These calculated values have been blurred a little, so none is exact

Crystal & Space group & Case & Functional & Remark & Result \\
\hline
hexagonal BN & - & V$_\text{B}$–H$_\text{i}$ pair & approximate HSE06 & - & (0/-) charge transition level below the CBM 3.1 eV \\
4H-SiC & - & B$_\text{Si}$ & approximate HSE06 & at or just beyond a band edge in HSE06 & donor ionization energy (+/0) 3.06 eV \\
α-GaN & - & F$_\text{N}$–F$_\text{N}$ pair & approximate HSE06 & - & (4+/2+) charge transition level below the CBM 1.45 eV \\
monoclinic HfO$_2$ & - & Sc$_\text{Hf}$–Y$_\text{Hf}$ pair & approximate HSE06 & - & (0/2-) charge transition level below the CBM 4.18 eV \\
alpha-quartz SiO$_2$ & No. 154 & C$_\text{O}$–Li$_\text{i}$ pair & approximate HSE06 & - & (0/-) charge transition level below the CBM 3.28 eV \\
zincite (ZnO) & - & F$_\text{O}$–H$_\text{i}$ pair & approximate HSE06 & F_O–H_i(+2) is lower with its parts further apart & (2+/0) charge transition level below the CBM -0.09 eV \\
monoclinic ZrO$_2$ & No. 14 & La$_\text{Zr}$–Ti$_\text{Zr}$ pair & approximate HSE06 & the host may rearrange around La_Zr–Ti_Zr(+1) & donor ionization energy (+/0) 4.26 eV \\